Estimates for ideal, clean interfaces

[estimated r²SCAN+rVV10] Ti3AlN(110)/tungsten diboride (0001) stack: work of separation = 5.33 J/m²
[estimated r²SCAN+rVV10] hafnium carbide (100)/Si2CN4(100) stack (remark: this method failed a lab check: work of separation): work of separation = 2.19 J/m²
[estimated r²SCAN+rVV10] ZnPtF6(01-12)/trigonal silica(01-11) stack: work of separation = 1.17 J/m²
[estimated r²SCAN+rVV10] niobium diboride (10-11)/cobalt digermanide (201) stack: work of separation = 2.69 J/m²
[estimated r²SCAN+rVV10] Hf3AlN(010)/tin telluride (110) stack (remark: this method failed a lab check: work of separation): work of separation = 2.68 J/m²
[estimated r²SCAN+rVV10] Sr2PdO3(001)/trigonal lanthanum oxide (01-11) stack: work of separation = 0.99 J/m²
[estimated r²SCAN+rVV10] Fm-3m La(100) on Pnma Sr2Sn(001) (remark: this method failed a lab check: work of separation): work of separation = 1.08 J/m²
[estimated r²SCAN+rVV10] P63/mmc Hf(10-10) on C2/c SrGa4O7(100) (remark: this method failed a lab check: work of separation): work of separation = 3.59 J/m²